Estimates, from a fitted model

For each compound: ML-estimated band-gap energy [eV]; ML-estimated average volume per atom [Å³]; ML-estimated Young modulus [GPa]; ML-estimated Debye temperature [kelvins]
SrTi0.83Zr0.17O3 (strontium titanium zirconium oxide) (Pm-3m) 3.3 12.17 260 518
BaV2SO8 1.9 13.32 80 363
P-3m1 BaZn2N2 1.5 15.20 150 384
SbMgSeO5 4.1 13.19 110 394
EuBiSb2O8 3.1 13.14 170 387
Ag0.65Bi0.45I1.25Br0.75 1.7 34.5 19 109
In0.15Ga0.85P (indium gallium phosphide) 2.2 21.1 120 412
Ge0.9Si0.1C 2.6 11.98 350 740